triclinic Cd1 Na2 S1 Se2 Si1 Te1 [P-1]; ML-r²SCAN+rVV10; estimated bandgap energy: 2.26 eV